At the ML-r2SCAN meta-GGA level, the (110) surface of LaGaO3 (Pm-3m) (from the bulk band edges) shows an ionization potential of 6.63 eV.

According to ML-RPBE, the (100) surface of HfPtSi3 (I4mm) has an energy of adsorption of CO (GGA-RPBE) of -0.85 eV.

At the ML-r2SCAN with HSE06 band edges level, N on Te's site in ZnBe3Te4 (P-43m) (in the growth that favours it most) (remark: further charges may be stable) shows a defect formation energy at mid-gap of 1.96 eV.

According to ML-HSE06 + SOC, the interface of In0.3125Al0.625Ga0.0625As with Al0.0625Ga0.9375As0.125P0.875 grown on AlAs(001) (remark: this method failed a lab check) has a conduction band lineup (Al0.0625Ga0.9375As0.125P0.875 measured from In0.3125Al0.625Ga0.0625As) of -0.19 eV.

At the ML-r2SCAN+rVV10 level, monoclinic CuNbKSe3 (P21/c) shows an estimated band-gap energy of 0.00 eV.

At the ML-r2SCAN meta-GGA level, triclinic Hf2MgTi4SiO15 (P-1) shows a modulus of rigidity of 79 GPa.

At the ML-RPBE level, the (100) surface of triclinic Zr7GeO16 (P1) shows an E_ads(H) from RPBE of 0.54 eV.

At the ML-r2SCAN with HSE06 band edges level, interstitial H in Ga3AlN4 (Pm) (in the growth that favours it most) (remark: further charges may be stable) shows a defect formation energy at mid-gap of 2.07 eV.